Compound  Symmetry  Theory  Remark  Result
a-Al₂O₃–largely disordered Hf₃Be interface  -  ML-r2SCAN meta-GGA  a learned potential made the glass  unrelaxed work of separation 4.2 J/m²
Ta₃Zn₄  I4/mmm, No. 139  ML-r²SCAN, from the Fermi surface  -  mean plasma frequency 5.0 eV
Pd(111) on TiSi(001) (FeB structure)  -  ML-r²SCAN+rVV10  this method failed a lab check  work of separation 4.3 J/m²
amorphous Zr96Si4 oxynitride with 12% N  -  ML-r²SCAN+rVV10  a learned potential made the glass  formation energy -3.4 eV/atom